Properties predicted by machine learning (not simulated directly)

We ran ML-DFT-r2SCAN on CuTa2O6 [Imm2, No. 44] and found that its B_0 is 195 GPa.

We ran ML-DFT-r2SCAN on PtNi3Si4 [Pm] and found that its B_0 is 185 GPa.

When Sc3Mg [Immm, No. 71] is calculated with ML-DFT-PBEsol, the B_0 is 53 GPa.

We ran ML-DFT-r2SCAN on Hf9Zr2Ti3Sb6P7 [P-3c1, No. 165] and found that its B_0 is 128 GPa.

We ran ML-DFT-r2SCAN on Mg5HfRh6 [Cmmm, No. 65] and found that its B_0 is 138 GPa.

When YAl3Ge3 [R-3, No. 148] is calculated with ML-DFT-r2SCAN, the B_0 is 69 GPa.

We ran ML-DFT-r2SCAN on Gd3Sc3Co2O12 [P21, No. 4] and found that its B_0 is 186 GPa.

We ran ML-DFT-r2SCAN on SrAc4MnS2F14 [R-3, No. 148] and found that its B_0 is 84 GPa.

We ran ML-DFT-r2SCAN on La2GaSi [Amm2, No. 38] and found that its B_0 is 60 GPa.

We ran ML-DFT-r2SCAN on Na4GaNi2Bi2Pt4 [P321, No. 150] and found that its B_0 is 67 GPa.

When Ta3RuRh2 [Imma, No. 74] is calculated with ML-DFT-r2SCAN, the B_0 is 260 GPa.

When Y4SiTe3 [P-62m, No. 189] is calculated with ML-r2SCAN+rVV10, the B_0 is 66 GPa.